Values estimated by a neural network for materials that may not exist (not first-principles results):

With ML-r2SCAN, we obtain for ScCo3Te in Pm-3m a Debye temperature from the mean lattice vibrational frequency of 325 K.
With ML-r2SCAN, we obtain for Hf6Ti3GeN13 in P2/c a Debye temperature from the mean lattice vibrational frequency of 716 K.